Estimates from a network trained on simulations for materials that may not exist (not calculations)

According to ML-HSE06, Fr2SrSc2F10 [P-1] has a predicted E_gap of 8.55 eV.
At the ML-G0W0 with spin-orbit coupling level, CaGaAlTe4 [P4/nbm] shows a predicted E_gap of 1.60 eV.
At the ML-HSE06 level, CsVFeO4 [P2/m] shows a predicted E_gap of 2.45 eV.
At the ML-HSE06 level, Sn3Sb3Ir2O16 [R-3m] shows a predicted E_gap of 0.00 eV.
At the ML-DD-r2SCANH with spin-orbit coupling level, NaSr4B3N6 [Im-3m] shows a predicted E_gap of 4.24 eV.
At the ML-HSE06 level, Li3I2BrCl9 [P1] shows a predicted E_gap of 2.00 eV.
According to ML-QSGW, Cs2CuVS4 [Fddd] has a predicted E_gap of 3.50 eV.
At the ML-DD-RSH-CAM with spin-orbit coupling level, La7Fe7H10C14N25 [P21/c] shows a predicted E_gap of 3.28 eV.
At the ML-HSE06 level, Ca9CuS10 [Cmmm] shows a predicted E_gap of 1.23 eV.
At the ML-G0W0 with spin-orbit coupling level, AgZn2InSe4 [R-3m] shows a predicted E_gap of 0.57 eV.
At the ML-HSE06 level, CsPdHfSe3 [P21/m] shows a predicted E_gap of 0.00 eV.
According to ML-HSE06, Cs2CaI3Br [Immm] has a predicted E_gap of 4.95 eV.
According to ML-HSE06, Li4RaP2 [R-3m] has a predicted E_gap of 1.41 eV.
According to ML-HSE06, As3S7 [Pnma] has a predicted E_gap of 2.14 eV.
According to ML-HSE06, LiBSe2 [I-42d] has a predicted E_gap of 2.97 eV.
According to ML-HSE06, Pb17BiTi6O36 [Cm] has a predicted E_gap of 1.36 eV.
According to ML-HSE06, CaV2CrSnF14 [P-1] has a predicted E_gap of 3.04 eV.
At the ML-HSE06 level, C9H6N12S4Be4 [R3m] shows a predicted E_gap of 4.26 eV.
According to ML-HSE06, AlSiB2As2P [Pmn21] has a predicted E_gap of 1.18 eV.
At the ML-HSE06 level, Al6Cd3CoS13 [R-3] shows a predicted E_gap of 2.80 eV.
At the ML-HSE06 level, Ge2TeRuS3 [Pmn21] shows a predicted E_gap of 0.66 eV.
According to ML-HSE06, MnHf2O6 [C2/m] has a predicted E_gap of 2.80 eV.
At the ML-HSE06 level, Ba2Cu3N6 [Pmmm] shows a predicted E_gap of 0.00 eV.
At the ML-HSE06 level, Ca2CuSn2F14 [C2/c] shows a predicted E_gap of 5.10 eV.